A fitted model's guesses (not first-principles results):

* Hg$_{3}$CuRhO$_{6}$ in C2/c, no. 15, at a temperature of 300 K: ML-r2SCAN meta-GGA lattice thermal conductivity (c) 3.9 W/(m K)
* SmF3 in Pnma, at 300 K: ML-r2SCAN meta-GGA lattice thermal conductivity (c) 4.3 W/(m K)
* olivine Tm$_{2}$ZnS$_{4}$, at a temperature of 300 K: ML-r2SCAN meta-GGA lattice thermal conductivity (c) 4.7 W/(m K)
* Ag$_{2}$BeSiSe$_{2}$O$_{2}$ in P-1, no. 2, at a temperature of 300 K: ML-r2SCAN meta-GGA lattice thermal conductivity (c) 0.85 W/(m K)